ThCl₄(101) deposited on CaNb₂O₆(100) by ML-r²SCAN+rVV10 with HSE06 band edges -> hole barrier from ThCl₄ into CaNb₂O₆ -1.43 eV
MnTe(0001) deposited on SrCl₂(110), fit 2 by ML-r²SCAN+rVV10 with HSE06 band edges -> hole barrier from MnTe into SrCl₂ 1.82 eV
HgCdO₂(100) deposited on BaO(100) by ML-r²SCAN+rVV10 with HSE06 band edges -> hole barrier from HgCdO₂ into BaO -1.21 eV
P-3m1 Ag2BaS2(0001) on R-3 CaPtF6(01-12) by ML-r²SCAN+rVV10 with HSE06 band edges -> hole barrier from Ag₂BaS₂ into CaPtF₆ 3.39 eV
Sr₃P₂O₈(011̄5) deposited on SnO₂(101) by ML-r²SCAN+rVV10 with HSE06 band edges -> hole barrier from Sr₃P₂O₈ into SnO₂ -0.39 eV
BiGaO₃(100) deposited on Lu₂O₃(100) by ML-r²SCAN+rVV10 with HSE06 band edges -> hole barrier from BiGaO₃ into Lu₂O₃ 0.54 eV
Fm-3m PbS(111) on P42/mnm NiF2(110) by ML-r²SCAN+rVV10 with HSE06 band edges -> hole barrier from PbS into NiF₂ 4.27 eV
RuS₂(100) deposited on SrHfO₃(010) by ML-r²SCAN+rVV10 with HSE06 band edges -> hole barrier from RuS₂ into SrHfO₃ 0.74 eV